Rough figures, taken from calculations and perturbed at random

approximate HSE06 hybrid DFT gives the nitrogen-niobium pair (N_i–Nb_Hf) in monoclinic hafnium oxide (remark: Nb_Hf–N_i can rearrange into a lower defect) a (3+/2+) triple donor level above the valence band of 1.53 eV. approximate HSE06 hybrid DFT gives Si on Al's site next to a vacancy of O in alpha-Al2O3 (space group R-3c) (remark: Si_Al–v_O can rearrange into a lower defect) a (+/-) transition level above the valence band of 5.93 eV. approximate HSE06 hybrid DFT gives a zinc dopant on an aluminum site in w-aluminum nitride a (+/0) donor level above the valence band of -0.53 eV. approximate HSE06 hybrid DFT predicts that the vacancy-vacancy pair (V_Si–V_O) in low quartz (silica) (remark: v_O–v_Si(-2) may not be converged; v_O–v_Si(-4) may not be converged) has a (2-/4-) transition level above the valence band of 7.71 eV. approximate HSE06 hybrid DFT predicts that As on Ga's site next to As on Ga's site in zinc-blende GaAs (space group F-43m) (remark: the host may rearrange around As_Ga–As_Ga(0); at or just beyond a band edge in HSE06) has a (0/2-) transition level above the valence band of 0.89 eV. approximate HSE06 hybrid DFT predicts that an iron dopant on a gallium site in β-gallium oxide (space group C2/m, no. 12) has a (0/-) acceptor level above the valence band of 4.01 eV. approximate HSE06 hybrid DFT predicts that B on N's site next to Si on B's site in h-BN (space group P63/mmc) has a (0/-) acceptor level above the valence band of 2.93 eV. approximate HSE06 hybrid DFT gives the vacancy-vacancy pair (V_Zr–V_O) in m-zirconia (remark: the host may rearrange around v_O–v_Zr(0)) a (0/2-) transition level above the valence band of 1.03 eV. approximate HSE06 hybrid DFT gives the hydrogen-zirconium pair (H_i–Zr_Sc) in bixbyite scandium oxide a (0/2-) transition level above the valence band of 5.45 eV. approximate HSE06 hybrid DFT gives Hf on In's site next to a vacancy of Ga in InGaZnO4 (space group P2/m) (an ordered alloy) (remark: the host may rearrange around Hf_In–v_Ga(+1); Hf_In–v_Ga can rearrange into a lower defect) a (+/-) transition level above the valence band of 0.74 eV. approximate HSE06 hybrid DFT predicts that the hydrogen-phosphorus pair (H_i–P_Ge) in zincblende SiGe (space group F-43m, no. 216) (modeled as an ordered alloy) (remark: at or just beyond a band edge in HSE06) has a (2+/0) transition level above the valence band of -0.43 eV. approximate HSE06 hybrid DFT gives In on Zn's site next to a vacancy of Zn in zinc-blende ZnSe (space group F-43m) (remark: the host may rearrange around In_Zn–v_Zn(+1)) a (+/0) donor level above the valence band of 0.06 eV. approximate HSE06 hybrid DFT gives the lanthanum-aluminum pair (La_Sr–Al_Ti) in antiferrodistortive strontium titanate (remark: sensitive to the host's soft mode; the perfect host can distort, which the reference lacks) a (2+/0) transition level above the valence band of 0.15 eV. approximate HSE06 hybrid DFT gives Ga on Hf's site in HfZrO4 (space group Pc) (an ordered alloy) (remark: some electrons of Ga_Hf(-3) may be the host's own; the host may rearrange around Ga_Hf(-3)) a (-/3-) transition level above the valence band of 5.27 eV. approximate HSE06 hybrid DFT predicts that the vacancy-phosphorus pair (V_Zr–P_Si) in zircon-type ZrSiO4 (remark: P_Si–v_Zr can rearrange into a lower defect) has a (-/3-) transition level above the valence band of 1.88 eV. approximate HSE06 hybrid DFT gives Al on Ge's site in rutile GeO2 (space group P42/mnm) a (0/-) acceptor level above the valence band of 0.23 eV.